Compound	Space group	System	Theory	Remark	Result
amorphous Sn59Mg22Zn19 oxide	-	-	ML-r2SCAN+rVV10	a learned potential made the glass	mass density (ρ) 5.90 g/cm³
ZnS (001) contacted by Au3In	-	-	ML-r2SCAN	-	interfacial energy σ 0.52 J/m^2
TiO2	Pbca, no. 61	oxygen vacancy (V_O)	ML-HSE06	further charges may be stable	trap level Et − Ev (0/-) 3.76 eV
non-crystalline Te-Al-Ga-O (cation ratio Te:Al:Ga = 80:11:9)	-	-	ML-r2SCAN+rVV10	a learned potential made the glass	mass density (ρ) 5.29 g/cm³
GeIn2	I4_1/amd, no. 141	neutral indium vacancy (V_In), in the indium-rich limit	ML-r2SCAN	-	E_f 0.46 eV
Cd2SeTe (001) contacted by MnSi	-	-	ML-r2SCAN	-	interfacial energy σ 2.06 J/m^2
Dy3V3GaNi3O13	P6_3/mmc, no. 194	-	ML-r2SCAN+U	-	electron effective mass m* 4.5 m_e
CsAlBr4(001) slab	Pnma, no. 62	from the bulk band edges	ML-r2SCAN+rVV10	-	ionization energy 7.38 eV
TlInS3	P2_1/m, no. 11	at a temperature of 300 K	ML-r2SCAN+rVV10	-	lattice thermal conductivity κ_pure of isotopically pure material 0.92 W m⁻¹ K⁻¹
non-crystalline Te-Ge-P (18 at.% Ge and 14 at.% P, balance Te)	-	-	ML-r2SCAN+rVV10	a learned potential made the glass	modulus of elasticity in tension 21.1 GPa
MgCd3Te4	Amm2, no. 38	-	ML-r2SCAN	-	electronic contribution to the dielectric constant from r2SCAN 6.67
amorphous In49Al19Sn17Si15 oxide	-	-	ML-r2SCAN	a learned potential made the glass	εs 12.5